Estimated by a model fitted to DFT

At the ML-predicted r2SCAN+rVV10 level, an I4$_1$/amd YSi$_2$(103)/R32 Ni$_3$S$_2$(21$\bar{3}$1) junction shows an ideal work of separation (W$_{sep}$) of 1.4 J/m^2.

According to ML-predicted r2SCAN+rVV10, an I4/mcm CuAl$_2$(101)/Cmcm ZrSi$_2$(021) junction has an ideal work of separation (W$_{sep}$) of 2.29 J/m^2.

According to ML-predicted r2SCAN+rVV10, Fm-3m Al(110) on Pm-3m Ti3AlC(100) has an ideal work of separation (W$_{sep}$) of 2.73 J/m^2.

According to ML-predicted r2SCAN+rVV10, I4/mmm In(101) on I41/amd ScPO4(100) (remark: this method failed a lab check: work of separation) has an ideal work of separation (W$_{sep}$) of 0.43 J/m^2.

At the ML-predicted r2SCAN+rVV10 level, a Fd$\bar{3}$m Ge(111)/Pnma SrY$_2$O$_4$(100) junction shows an ideal work of separation (W$_{sep}$) of 0.92 J/m^2.

According to ML-predicted r2SCAN+rVV10, an I4/m Hf$_5$Te$_4$(100)/Pnnm NiSb$_2$(010) junction has an ideal work of separation (W$_{sep}$) of 1.22 J/m^2.

According to ML-predicted r2SCAN+rVV10, an I4/mcm Hf$_2$Ge(101)/P6$_3$/mmc Sr(10$\bar{1}$1) junction has an ideal work of separation (W$_{sep}$) of 1.41 J/m^2.

At the ML-predicted r2SCAN+rVV10 level, a P4/mmm CoPt(101)/I4/mcm V$_5$Si$_3$(101) junction shows an ideal work of separation (W$_{sep}$) of 4.4 J/m^2.

According to ML-predicted r2SCAN+rVV10, a Fm$\bar{3}$m ThSe(100)/R$\bar{3}$m RbHoS$_2$(0001) junction (remark: this method failed a lab check: work of separation) has an ideal work of separation (W$_{sep}$) of 0.15 J/m^2.

At the ML-predicted r2SCAN+rVV10 level, a Fd$\bar{3}$m LiGa(111)/P$\bar{6}$m2 NbN(10$\bar{1}$1) junction shows an ideal work of separation (W$_{sep}$) of 2.53 J/m^2.

At the ML-predicted r2SCAN+rVV10 level, Be(0001)/Ta-terminated CuAl2-structured Ta$_2$B(001) (remark: this method has passed no lab check, and failed one on pairs that react) shows a separation work of 4.14 J/m^2.

At the ML-predicted r2SCAN+rVV10 level, a F$\bar{4}$3m ZnS(110)/F$\bar{4}$3m TaRuSb(110) junction shows an ideal work of separation (W$_{sep}$) of 1.36 J/m^2.

At the ML-predicted r2SCAN+rVV10 level, a Pm$\bar{3}$m TbMg(100)/Pm$\bar{3}$m SrTl(110) junction shows an ideal work of separation (W$_{sep}$) of 1.64 J/m^2.

At the ML-predicted r2SCAN+rVV10 level, a P$\bar{3}$m1 ZrSe$_2$(0001)/P$\bar{3}$m1 CaI$_2$(0001) junction shows an ideal work of separation (W$_{sep}$) of 0.19 J/m^2.

At the ML-predicted r2SCAN+rVV10 level, a Pca2$_1$ HfO$_2$(100)/Fm$\bar{3}$m RbI(110) junction shows an ideal work of separation (W$_{sep}$) of 0.43 J/m^2.

At the ML-predicted r2SCAN+rVV10 level, a P6$_3$/mcm Sc$_5$Si$_3$(10$\bar{1}$0)/Fm$\bar{3}$m PbSe(111) junction (remark: this method failed a lab check: work of separation) shows an ideal work of separation (W$_{sep}$) of 2.17 J/m^2.